{"formula": "Ag₂MgSbO₄", "sg": "I4̄", "xc": "ML-r2SCAN+rVV10", "formation energy from the elements [eV atom⁻¹]": -1.29}